Estimated by a model fitted to DFT

- I4/m Ta4N5(001) on Fm-3m TaC(100): ML-predicted r2SCAN+rVV10 work of separation 2.34 J/m²
- I4/mcm Mo2B(001) on R-3m Ba2NF(10-14): ML-predicted r2SCAN+rVV10 (remark: this method failed a lab check: work of separation) work of separation 1.95 J/m²
- P6_3/mmc Re (0001) on a P2_1/c MoO2 (10-1) substrate: ML-predicted r2SCAN+rVV10 work of separation 3.34 J/m²
- CuPd (110)–HfO2 (100) (polar orthorhombic hafnia type) interface: ML-predicted r2SCAN+rVV10 (remark: this method failed a lab check: a work of adhesion's change between two substrates) work of separation 1.27 J/m²